Rough figures, taken from calculations and perturbed at random

Q: What does approximate HSE06 give for a complex of Al replacing a Si atom and Si at a Hf site in zircon-type HfSiO4 (remark: Al_Si–Si_Hf can rearrange into a lower defect)?
A: The binding energy (attraction positive) for Al_Si(-1) + Si_Hf(-2) → Al_Si–Si_Hf(-3) is -0.4 eV.

Task: estimate the approximate r2SCAN result for K(i) in the +1 charge state in ZnTe (zinc-blende) (remark: The lowest form's or the saddle's largest moves, in the smaller cell and then in HSE06, add up to over 0.8 Å, so HSE06's value is less sure).
Answer: migration barrier (in all three dimensions) 0.86 eV

Task: estimate the approximate HSE06 result for Be on Ga's site next to In on Ga's site in β-Ga2O3.
Answer: +1/0 ionization level above the VBM 0.76 eV

Task: estimate the approximate HSE06 result for the first-neighbour pair formed by a single F atom replacing O and the Si-on-Hf substitution in polar orthorhombic HfO2 (remark: some electrons of F_O–Si_Hf(-5) may be the host's own; F_O–Si_Hf(-5) may not be converged; the host may rearrange around F_O–Si_Hf(-5)).
Answer: charge-conserving binding energy for F_O(-1) + Si_Hf(-2) + 2 e⁻ → F_O–Si_Hf(-5) 1.62 eV

Q: What does approximate HSE06 give for P migration by the interstitial mechanism in Y2O3 [Ia-3] (bixbyite, charge +5) (remark: r2SCAN's barrier changed by -0.50 eV from the smaller supercell to the larger, so it may not be converged in the cell's size)?
A: The diffusion barrier (in all three dimensions) is 2.24 eV.

Task: estimate the approximate HSE06 result for F at a site normally held by O immediately neighbouring Al at a site normally held by La in hexagonal La2O3.
Answer: stabilization energy of the pair in Al_La(0) + F_O(+1) → Al_La–F_O(+1) 0.74 eV

Q: What does approximate r2SCAN give for mobile interstitial O in NiSi2 [Fm-3m] (fluorite-type)?
A: The diffusion barrier (in all three dimensions) is 0.83 eV.

Task: estimate the approximate HSE06 result for a vacant O site beside C in place of one Al atom in α-Al2O3 (remark: C_Al–v_O(-1) can rearrange into a lower defect; C_Al–v_O can rearrange into a lower defect).
Answer: thermodynamic +1/-1 level above the valence band 4.49 eV

Task: estimate the approximate HSE06 result for a Ge_Ga substitution paired with O in place of one N atom in wurtzite GaN.
Answer: +2/0 thermodynamic level below the CBM 0.5 eV

Q: What does approximate HSE06 give for the nearest-neighbour configuration of an extra H atom between lattice sites and the Re_W substitutional defect in 2H-WSe2 [P63/mmc] (remark: the donor level of Re_W is probably too deep)?
A: The energy lowering upon pairing, Re_W(+1) + H_i(+1) → Re_W–H_i(+2) is -0.64 eV.

Q: What does approximate r2SCAN give for B on the In site paired with a In vacancy [-3] in bixbyite In2O3?
A: The migration enthalpy (in all three dimensions) is 1.96 eV.

Q: What does approximate HSE06 give for the 1NN complex of a vacancy left by a missing Mg atom with the Mg vacancy in rock-salt MgO (remark: v_Mg–v_Mg(-4) may not be converged)?
A: The complex binding energy for total charge -4 is -2.29 eV.

Q: What does approximate HSE06 give for Al on Zn's site next to Sn on Ga's site in InGaZnO4 [P2/m] (an ordered alloy) (remark: at or just beyond a band edge in HSE06)?
A: The (+2/0) level measured from the valence band maximum is 3.41 eV.

Task: estimate the approximate HSE06 result for the nearest-neighbour pair of O at a site normally held by C and a single C atom replacing Si in 4H-SiC [P63mc].
Answer: binding energy (attraction positive) for C_Si(0) + O_C(+1) → C_Si–O_C(+1) 2.03 eV

Q: What does approximate r2SCAN give for Ga(i)^+1 in SiGe [F-43m] (ordered zinc-blende)?
A: The kinetic barrier to long-range diffusion (in all three dimensions) is 1.19 eV.

Task: estimate the approximate HSE06 result for P on C's site next to interstitial H in diamond (remark: P_C–H_i(+2) is lower with its parts further apart).
Answer: +2/+1 level below the conduction band minimum 4.35 eV

Task: estimate the approximate HSE06 result for the Mg_Hf-W_Hf complex in HfZrO4 [Pc] (an ordered alloy) (remark: the host may rearrange around Mg_Hf–W_Hf(+3); the host may rearrange around Mg_Hf(+1); a lower state of Mg_Hf(+1) may be missing).
Answer: association energy for Mg_Hf(+1) + W_Hf(+2) → Mg_Hf–W_Hf(+3) 0.47 eV

Task: estimate the approximate r2SCAN result for the -4 state of Ti_Ge–V_Ge pair in rutile GeO2.
Answer: kinetic barrier to long-range diffusion (along [0 0 1]) 3.64 eV

Task: estimate the approximate HSE06 result for oxygen in place of one arsenic atom in zinc-blende AlAs [F-43m].
Answer: 0/-1 transition level relative to the CBM (downward) 0.97 eV

Task: estimate the approximate HSE06 result for a vacant Zn site and a vacant Zn site side by side in cubic ZnS (remark: v_Zn–v_Zn(0) can rearrange into a lower defect; v_Zn–v_Zn can rearrange into a lower defect).
Answer: binding energy of the neutral pair 1.09 eV

Q: What does approximate r2SCAN give for Cr_Ni bound to a nearest-neighbour Ni vacancy in NiSi (orthorhombic)?
A: The activation energy for migration (along [0 1 0]) is 2.39 eV.

Q: What does approximate HSE06 give for K on Sn's site next to a vacancy of O in litharge-type SnO (remark: at or just beyond a band edge in HSE06)?
A: The ε(+1/-1) above the valence band maximum is 0.81 eV.

Q: What does approximate HSE06 give for the V_Si-Li_i pair in silicon (remark: the atom fills the vacancy)?
A: The neutral binding energy is 1.05 eV.

Task: estimate the approximate HSE06 result for one N atom in place of a host O atom directly beside Y occupying one Zr site in monoclinic ZrO2 [P21/c].
Answer: stabilization energy of the pair in N_O(+2) + Y_Zr(-1) → N_O–Y_Zr(+1) 0.54 eV